Estimated by a model fitted to DFT

At the surrogate r²SCAN+rVV10 level, orthorhombic dinickel germanide (100)/bcc potassium (100) shows a work of separation of 1.28 J/m².